Values estimated by a neural network (not calculations):

ML-HSE06 with spin-orbit coupling where it matters, averaged at 300 K, over all directions run on spinel HgAl₂Se₄ finished: average hole effective mass (HSE06) = 0.6 m₀